formula	functional	remark	band offset VBM(first layer) − VBM(second layer) [eV]
β-In0.25Ga1.75O3/β-Al1.5In0.5O3 on β-AlGaO3(001)	an ML model of a dielectric-dependent hybrid+SOC	this method failed a lab check	0.25